ML-r²SCAN+rVV10 gives a-Ag₂₈Ge₈Se₅₁Te₁₃ (remark: a learned potential made the glass) an E_form of -0.05 eV/atom.